Estimates, from a fitted model

Columns: ML-estimated band gap [electron volts]; ML-estimated modulus of compression [GPa]; ML-estimated volume per atom V₀ [Å³]; ML-estimated Debye characteristic temperature [K]; ML-estimated room-temperature thermal conductivity [W/(cm K)]
Bi2Te2.5Se0.5, 0.23, 37.1, 33.0, 163, 0.0108
Cd12Ge17(Sb4O29)2, 3.78, 79, 13.62, 319, 0.0153
K4SrLa2Si4Se14, 2.65, 22.5, 29.0, 187, 0.0063
Zn2NI0.06Br0.94, 3.19, 71, 18.34, 285, 0.0335
ZnIn0.5Al1.5Se4 (I-4), 2.84, 45.0, 24.5, 255, 0.0206
CdI1.95Br0.05, 3.52, 17.9, 35.8, 124, 0.0074
Sb1.97Cu0.03S3, 1.64, 26.8, 24.5, 214, 0.0119
MgO0.7S0.3, 5.86, 119, 11.79, 730, 0.108
Zn0.8S0.85Ga0.15P0.2, 2.71, 72, 19.92, 338, 0.0371
FePSe, 0.29, 130, 14.65, 583, 0.126
KTa3Se2O12, 3.98, 62, 14.94, 313, 0.0212
BiZnAs0.97P0.03O0.85, 0.56, 55, 21.2, 180, 0.0163
BaMgPdN2, 1.06, 77, 17.03, 324, 0.0388
Gd2Ti2Te2O5, 0.50, 63, 17.45, 272, 0.0216
K4IrO4, 1.05, 36.0, 18.89, 250, 0.0169
In4Ge0.6Si0.4Sb2Te, 0.38, 48.0, 32.2, 196, 0.0173